Estimated by a model fitted to DFT

formula & space group & case & functional & migration barrier [eV] \\
\hline
zinc-blende boron monoarsenide & - & H_i diffusion, q = -1 & estimated r2SCAN & 1.11 \\
Cu2O & Pn-3m & Ti migration by the interstitial mechanism, cuprite, charge +2 & ML-r2SCAN & 0.44 \\
Nb & Im-3m & He migration by the interstitial mechanism, bcc & ML-r2SCAN & 0.32 \\
ordered ferroelectric hafnium zirconate & - & Bi_i diffusion, q = +1 & ML-estimated r2SCAN & 1.37 \\
HfSiO4 & I41/amd & Mn migration by the interstitial mechanism, zircon-type, charge 0 & ML-predicted r2SCAN & 0.59 \\
diamond-cubic germanium & - & interstitial vanadium diffusion, q = 0 & estimated r2SCAN & 0.93 \\
Si2N2O & Cmc21 & Mn migration by the interstitial mechanism, orthorhombic, charge +1 & estimated r2SCAN & 0.37 \\
tetragonal zirconium(IV) oxide & - & Sn_i diffusion, q = 0 & ML-predicted r2SCAN & 1.3 \\
tetragonal tin(II) oxide & - & Mn_i diffusion, q = 0 & surrogate r2SCAN & 0.51 \\
zinc-blende cadmium(II) telluride & - & B_i diffusion, q = -1 & surrogate r2SCAN & 0.76 \\
bixbyite scandium sesquioxide & - & Pt_i diffusion, q = +2 & estimated HSE06 & 1.84 \\
diamond-cubic carbon & - & Vac_C-mediated Hf_C diffusion, q = 0 & ML-r2SCAN & 9.12 \\
zinc-blende aluminium arsenide & - & Sb_i diffusion, q = +1 & surrogate r2SCAN & 0.98 \\
rhombohedral lithium metatantalate & - & Pt_i diffusion, q = 0 & surrogate HSE06 & 1.14 \\
monoclinic hafnium(IV) oxide & - & Vac_O-mediated Te_O diffusion, q = 0 & ML-estimated HSE06 & 3.51 \\
bixbyite diindium trioxide & - & H_i diffusion, q = +1 & ML-r2SCAN & 0.97 \\
ZnO & P63mc & P migration by the vacancy mechanism, wurtzite, on Zn's site, paired with a vacancy of Zn, charge -1 & ML-r2SCAN & 2.57 \\
wurtzite aluminium nitride & - & Ru_i diffusion, q = +3 & ML-HSE06 & 2.59 \\
zinc-blende gallium(III) antimonide & - & Vac_Ga-mediated W_Ga diffusion, q = +1 & estimated HSE06 & 2 \\
θ-aluminum(III) oxide & - & Hf_i diffusion, q = +1 & estimated r2SCAN & 1.7 \\
α-quartz silicon(IV) oxide & - & Cr_i diffusion, q = +1 & ML-r2SCAN & 0.36 \\
Y2O3 & Ia-3 & Bi migration by the interstitial mechanism, bixbyite, charge +1 & ML-estimated HSE06 & 1.27 \\
SnO2 & P42/mnm & Cr migration by the interstitial mechanism, rutile, charge +6 & surrogate r2SCAN & 1.09 \\
YOF & R-3m & Ti migration by the vacancy mechanism, rhombohedral, on Y's site, paired with a vacancy of Y, charge -2 & ML-HSE06 & 3.1 \\